Estimated by a model fitted to DFT

Crystal	Symmetry	Case	Method	Remark	Result
4H-SiC	-	Zn-on-C substitution next to Mg at a site normally held by Si	ML-estimated HSE06	shallow levels aren't counted	0/-1 thermodynamic level (from VBM) 1.31 eV
monoclinic ZrO2	-	Cl-on-O substitution immediately neighbouring Nb at a site normally held by Zr	estimated HSE06	shallow levels aren't counted	transition level above valence band (+2/+1) 3.41 eV
monoclinic HfO2	-	nearest-neighbor pair of an extra, interstitial lithium atom and silicon at a hafnium site	ML-predicted HSE06	shallow levels aren't counted	ε(+1/0) − E_V 4.52 eV
HfZrO4	Pc	nearest-neighbor pair of a P_O substitution and a C_Hf substitution, an ordered alloy	ML-estimated HSE06	shallow levels aren't counted	thermodynamic charge transition level (+3/-1) from the valence band 2.89 eV
β-Ga2O3	-	Mo_Ga-V_O pair	surrogate HSE06	shallow levels aren't counted	position of the +5/+4 level above the VBM 0.73 eV
θ-Al2O3	-	C_O substitutional defect in the first coordination shell of Cl substituting for O	ML-HSE06	shallow levels aren't counted	transition level above valence band (+1/0) 3.23 eV
cubic diamond (C)	-	nearest-neighbour configuration of an interstitial Ni atom and a single F interstitial	ML-HSE06	shallow levels aren't counted	0/-1 charge-state transition energy above the VBM 3.34 eV
hexagonal BN	-	Hf-on-B substitution immediately neighbouring the Be-on-B substitution	ML-predicted HSE06	shallow levels aren't counted	thermodynamic +1/0 level above the valence band 0.38 eV
wurtzite GaN	P63mc	nearest-neighbor pair of P in place of one N atom and a Mn atom occupying a Ga site	estimated HSE06	shallow levels aren't counted	ε(0/-1) above the valence band maximum 2.12 eV
diamond cubic Si	Fd-3m	complex of one C atom in place of a host Si atom and an interstitial Mn atom at nearest-neighbour separation	estimated HSE06	shallow levels aren't counted	E(+1/0) − E_VBM 0.84 eV
zinc-blende SiGe	-	1NN complex of C at an interstitial site with Al on the Si sublattice, an ordered alloy	surrogate HSE06	shallow levels aren't counted	+1/0 level, VBM-referenced 0.03 eV
zinc-blende GaAs	-	Si atom occupying an As site paired with a Ta atom occupying a Ga site	ML-HSE06	shallow levels aren't counted	0/-1 level relative to the VBM 1.31 eV
sphalerite (ZnS)	-	Ge on Zn's site next to a vacancy of S	ML-estimated HSE06	shallow levels aren't counted	0/-1 ionization level above the VBM 2.91 eV
2H-MoS2	P63/mmc	nearest-neighbour configuration of O on the S sublattice and substitutional Mg on the Mo site	surrogate HSE06	shallow levels aren't counted	ε(-2/-3) − E_V 1.14 eV
wurtzite AlN	-	Li on Al's site next to interstitial O	surrogate HSE06	shallow levels aren't counted	location of ε(+2/+1) above the valence band edge 0.27 eV
argutite (GeO2)	-	one Co atom in an interstitial position immediately neighbouring the N-on-O substitution	ML-predicted HSE06	shallow levels aren't counted	transition level for +1/0 relative to the VBM 3.07 eV
bulk 2H-WSe2	-	Re-on-W substitution and an interstitial Na atom on neighbouring sites	ML-predicted HSE06	shallow levels aren't counted	ε(+1/0) above the valence band maximum 0.94 eV
rhombohedral LaAlO3	-	complex of In substituting for Al and P substituting for O at nearest-neighbour separation	estimated HSE06	shallow levels aren't counted	ε(+5/+3) − E_V 1.46 eV
alpha-quartz SiO2	P3221	C on Si's site next to O on Si's site	ML-estimated HSE06	shallow levels aren't counted	E(+2/+1) − E_VBM 0.8 eV
wurtzite ZnO	P63mc	Li_i-N_i pair	surrogate HSE06	shallow levels aren't counted	transition level for +2/+1 relative to the VBM 0.53 eV
C-type Sc2O3	-	C occupying one Sc site next to the Cr interstitial	ML-estimated HSE06	shallow levels aren't counted	-2/-3 thermodynamic level (from VBM) 4.67 eV
rutile TiO2	P42/mnm	Na at an interstitial site in the first coordination shell of the P-on-O substitution	ML-HSE06	shallow levels aren't counted	transition level above valence band (+6/0) 2.05 eV
CuAu-I ordered InGaAs2	P-4m2	Mo_In-Re_In pair, an ordered alloy	ML-predicted HSE06	shallow levels aren't counted	(+1/0) level measured from the valence band maximum 0.54 eV
zinc-blende AlAs	-	vacancy on the As sublattice with substitutional B on the Al site as its nearest neighbour	surrogate HSE06	shallow levels aren't counted	thermodynamic charge transition level (0/-1) from the valence band 1.51 eV